Machine-learning estimates, not calculations

When Nb on C's site next to interstitial Co in 4H-SiC (space group P63mc) is calculated with ML-predicted HSE, the pairing energy for n-type limit, EF = Ec (energy released on pairing) is 0.99 eV.
We ran ML-estimated HSE on an Al–Mn defect pair (Al_Hf–Mn_i) in ferroelectric orthorhombic HfO2 and found that its pairing energy for (Al_Hf-Mn_i)^{0} from Al_Hf^{-} + Mn_i^{+} (energy released on pairing) is 1.03 eV.